According to ML-r²SCAN+rVV10, Ti9Se2 (010) on BaAl2Te4 (100) (remark: this method failed a lab check) has a separation work of 0.9 J/m2.
At the ML-r²SCAN+rVV10 level, Fm-3m NbN(100) on P-1 HfZrO4(101) [baddeleyite (-101)] (remark: this method failed a lab check) shows a separation work of 1.8 J/m2.